Calculated results with some random noise added

HfZrO4 (Pc), La on Zr's site next to Si on Hf's site, an ordered alloy
functional: approximate HSE06
(0/-) defect level above the top of the valence band: 0.87 eV

diamond cubic Si (Fd-3m), Au on Si's site next to C on Si's site
functional: approximate HSE06
remark: at or just beyond a band edge in HSE06
(-/2-) defect level above the top of the valence band: 1.28 eV

zircon-type HfSiO₄, N_O–Si_Hf center
functional: approximate HSE06
(3+/+) defect level above the top of the valence band: 1.8 eV

monoclinic HfO2 (P21/c), Sc on Hf's site next to Ti on Hf's site
functional: approximate HSE06
remark: the host may rearrange around Sc_Hf–Ti_Hf(+1)
(+/0) defect level above the top of the valence band: 0.56 eV

wurtzite AlN (P63mc), Ge on Al's site next to interstitial H
functional: approximate HSE06
(2+/0) defect level above the top of the valence band: 2.16 eV

zinc-blende GaAs (F4̄3m), Be_Ga–V_Ga center
functional: approximate HSE06
remark: Be_Ga–v_Ga(0) can rearrange into a lower defect; the host may rearrange around Be_Ga–v_Ga(0); Be_Ga–v_Ga can rearrange into a lower defect
(0/-) defect level above the top of the valence band: -0.29 eV

wurtzite GaN, Fe_Ga–Beᵢ center
functional: approximate HSE06
(2+/+) defect level above the top of the valence band: 0.94 eV

monoclinic Ga₂O₃, Be_Ga–Ca_Ga center
functional: approximate HSE06
(-/2-) defect level above the top of the valence band: 1.4 eV

4H-SiC (P6₃mc), Ga_Si–Si_C center
functional: approximate HSE06
remark: Ga_Si–Si_C can rearrange into a lower defect
(0/-) defect level above the top of the valence band: 0.88 eV